Surrogate-model predictions

film of hexagonal Hf(10$\bar{1}$0) on NaCl-type KI(100) | ML-predicted r2SCAN+rVV10 (remark: this method failed a lab check: work of separation) | work per unit area to separate the interface into two free surfaces 0.74 J m-2
film of tetragonal WSi$_{2}$(101) on trigonal TiTe$_{2}$(0001) | ML-predicted r2SCAN+rVV10 | work per unit area to separate the interface into two free surfaces 0.6 J m-2